Machine-learning estimates, not calculations

2H-WS2 in P63/mmc, Mg on W's site next to Mo on W's site / estimated HSE06 hybrid DFT / E_b for Fermi energy at mid-gap (energy cost of separating the pair): -0.11 eV
zinc-blende SiGe in F-43m, Pt–Ag defect pair (Pt_Si–Ag_Si), chemically ordered alloy / estimated HSE06 hybrid DFT / E_b for Fermi energy at mid-gap (energy cost of separating the pair): 0.41 eV
beta-Si3N4 in P63/m, Ti–Be defect pair (Ti_Si–Be_Si) / ML-estimated HSE06 hybrid DFT / E_b for Be_Si′ + Ti_Si× → (Be_Si–Ti_Si)′ (energy cost of separating the pair): 0.19 eV
CuAu-type InGaAs2, Cu–C defect pair (Cu_Ga–C_Ga), chemically ordered alloy / surrogate HSE06 hybrid DFT / E_b for C_Ga• + Cu_Ga′′ → (C_Ga–Cu_Ga)′ (energy cost of separating the pair): 0.66 eV
4H-SiC, O–Cr defect pair (O_i–Cr_i) / estimated HSE06 hybrid DFT / E_b for Cr_i× + O_i× → (Cr_i–O_i)× (energy cost of separating the pair): 1.67 eV
Si-I, O–Al defect pair (O_Si–Al_Si) / surrogate HSE06 hybrid DFT / E_b for Fermi energy at the valence band edge (energy cost of separating the pair): 2.09 eV
quartz (SiO2) in P3221, K–Sc defect pair (K_i–Sc_Si) / ML-HSE06 hybrid DFT / E_b for Sc_Si′ + K_i• → (Sc_Si–K_i)× (energy cost of separating the pair): 1.34 eV
diamond-cubic Ge in Fd-3m, Li–H defect pair (Li_i–H_i) / estimated HSE06 hybrid DFT / E_b for H_i′ + Li_i• → (H_i–Li_i)× (energy cost of separating the pair): 0.92 eV
wurtzite AlN in P63mc, N–vacancy defect pair (N_i–V_Al) / surrogate HSE06 hybrid DFT / E_b for Fermi energy at mid-gap (energy cost of separating the pair): 3.12 eV
hexagonal La2O3 in P-3m1, Li–Sr defect pair (Li_i–Sr_La) / ML-predicted HSE06 hybrid DFT / E_b for Sr_La× + Li_i• → (Sr_La–Li_i)• (energy cost of separating the pair): 0.22 eV
2H-MoS2, Sn–Se defect pair (Sn_Mo–Se_S) / ML-predicted HSE06 hybrid DFT / E_b for neutral defects (energy cost of separating the pair): -0.07 eV
monoclinic HfO2 in P21/c, As on O's site next to interstitial F / ML-HSE06 hybrid DFT / E_b for As_O••••• + F_i′ → (As_O–F_i)•••• (energy cost of separating the pair): 2.61 eV
monoclinic ZrO2 in P21/c, Sr on Zr's site next to a vacancy of Zr / estimated HSE06 hybrid DFT / E_b for neutral defects (energy cost of separating the pair): 1.67 eV
ZrSiO4 in I41/amd, Y on Si's site next to interstitial vanadium (V, which isn't a vacancy) / surrogate HSE06 hybrid DFT / E_b for Y_Si′ + vanadium_i′ → (Y_Si–vanadium_i)′′ (energy cost of separating the pair): 0.2 eV
zircon-type HfSiO4, Zn–Al defect pair (Zn_Hf–Al_Si) / ML-estimated HSE06 hybrid DFT / E_b for Al_Si′ + Zn_Hf× → (Al_Si–Zn_Hf)′ (energy cost of separating the pair): 0.65 eV
zinc-blende InP, Sr–As defect pair (Sr_In–As_In) / ML-predicted HSE06 hybrid DFT / E_b for As_In•• + Sr_In′ → (As_In–Sr_In)• (energy cost of separating the pair): 0.89 eV